{"compound": "Sr₆GeP₂O₁₂", "space_group": "I4/mmm", "method": "ML-r2SCAN0", "static relative permittivity": 17.5}
{"compound": "a-ZrO₂ with a crystalline Sc₃Hf metal gate, interfacial oxygen 2 nm⁻²", "method": "ML-r2SCAN", "remark": "a learned potential made the glass", "rigid work of separation [J/m2]": 5.01}
{"compound": "HfZr5Ru6", "space_group": "Immm", "method": "ML-r2SCAN", "plasma frequency [eV]": 4.46}
{"compound": "P4/nmm CaHCl(001) on R-3m AgAlO2(11-20)", "method": "ML-r2SCAN+rVV10", "remark": "this method failed a lab check", "work of interfacial separation [J/m2]": 0.44}
{"compound": "amorphous La48Y23Hf17Si12 oxide", "method": "ML-r2SCAN with HSE06's shift", "remark": "a learned potential made the glass; this method failed a lab check", "predicted Tauc band gap [eV]": 5.45}
{"compound": "Sn(100)/fluorite-type CaF₂(111)", "method": "ML-r2SCAN+rVV10 with HSE06 band edges", "n-type barrier height [eV]": 3.91}
{"compound": "bilayer Ti2PS2", "method": "ML-r2SCAN+rVV10", "remark": "this method failed a lab check", "interlayer separation energy [J/m2]": 0.371}
{"compound": "UBi", "space_group": "Fm3̄m", "method": "ML-r2SCAN+rVV10", "remark": "without LO-TO splitting", "maximum zone-center phonon frequency (no LO-TO splitting) [cm^-1]": 107}
{"compound": "La₄Ru₃", "space_group": "Pmmm", "method": "ML-r2SCAN", "predicted band gap [eV]": 0.00}
{"compound": "1L WSe₂ on a NiSi₂(111) electrode", "method": "ML-r2SCAN+rVV10 with HSE06 band edges", "remark": "this method failed a lab check", "n-type barrier height [eV]": 0.94}
{"compound": "film of TaC on ZnO(0001̄)", "method": "ML-r2SCAN with HSE06 band edges", "remark": "this method failed a lab check", "n-type barrier height [eV]": -0.02}
{"compound": "Zn₃CdS₄", "space_group": "I4̄2m", "system": "V(S) defect", "method": "ML-DD-RSH-CAM", "remark": "further charges may be stable", "(+/0) thermodynamic transition level above the valence band edge [eV]": 2.02}
{"compound": "BiMgVO₅", "space_group": "P2₁/c", "system": "Hᵢ defect", "method": "ML-HSE06", "remark": "further charges may be stable", "(+/0) thermodynamic transition level above the valence band edge [eV]": 2.86}
{"compound": "Ba₃Ag₂V₄", "space_group": "C2/m", "method": "ML-r2SCAN", "B0 [GPa]": 29.0}
{"compound": "WReSi", "space_group": "Pnma", "system": "(001) face", "method": "ML-r2SCAN", "surface energy σ [J/m2]": 2.55}
{"compound": "BiTaO₄(110) deposited on hexagonal CuI(101̄0)", "method": "ML-r2SCAN+rVV10 with HSE06 band edges", "VBO (BiTaO₄ − CuI) [eV]": -2.82}